ML estimates (not calculations).

ML-r2SCAN on a learned potential's paths run on Ba2Pt5Si4 (C2/m), Pt migration by the interstitial mechanism, path: the easiest finished: migration barrier = 0.8 eV
ML-r2SCAN+rVV10 on a learned potential's paths run on ordered In0.25Al0.75Sb (P-43m, cubic), migration of the In interstitial, ion charge: 3, path: the easiest finished: migration barrier = 0.7 eV
ML-HSE06 on a learned potential's paths run on BaBi2O6 (barium bismuth oxide) (P-31m, trigonal), migration of the O interstitial, path: the easiest finished: migration barrier = 1.5 eV
ML-r2SCAN on a learned potential's paths run on Mn2O (manganese oxide) (P-3m1, trigonal), migration of the O interstitial, path: the easiest finished: migration barrier = 0.9 eV